Estimated by a model fitted to DFT

{"formula": "HfO2", "sg": "Pca21", "case": "Mo on the Hf sublattice and Ti on the Hf sublattice side by side", "xc": "surrogate HSE06", "fixed-charge binding energy for Mo_Hf(-2) + Ti_Hf(-2) → Mo_Hf–Ti_Hf(-4) [eV]": -0.27}
{"formula": "2H-WS2", "sg": "P63/mmc", "case": "As on S's site next to a vacancy of S", "xc": "ML-predicted HSE06", "binding energy for As_S(-1) + v_S(-1) → As_S–v_S(-2) [eV]": -0.1}
{"formula": "bulk 2H-MoS2", "case": "Si on S's site next to Zn on Mo's site", "xc": "estimated HSE06", "association energy for Si_S(0) + Zn_Mo(-2) → Si_S–Zn_Mo(-2) [eV]": 0.68}
{"formula": "zinc-blende GaAs", "case": "Sr_Ga substitutional defect directly beside one F atom in an interstitial position", "xc": "estimated HSE06", "binding energy (positive if they attract) (Sr_Ga(-1) + F_i(-1) → Sr_Ga–F_i(-2)) [eV]": 0.2}
{"formula": "4H-SiC", "sg": "P63mc", "case": "complex of a B atom occupying a C site and F on the C site", "xc": "ML-estimated HSE06", "neutral complex dissociation energy [eV]": 3.26}
{"formula": "monoclinic ZrO2", "case": "Ni_i interstitial beside F on the O site", "xc": "ML-HSE06", "charge-conserving binding energy for F_O(0) + Ni_i(-1) → F_O–Ni_i(-1) [eV]": 0.65}
{"formula": "SiGe, ordered as zinc blende (the real alloy is random)", "case": "substitutional B on the Si site directly beside a single N atom replacing Ge", "xc": "estimated HSE06", "charge-conserving binding energy for B_Si(-1) + N_Ge(+1) → B_Si–N_Ge(0) [eV]": 0.37}
{"formula": "zircon-type HfSiO4", "case": "Sc_Si substitution next to a nickel interstitial", "xc": "ML-estimated HSE06", "stabilization energy of the pair in Sc_Si(-1) + Ni_i(+3) → Sc_Si–Ni_i(+2) [eV]": 1.95}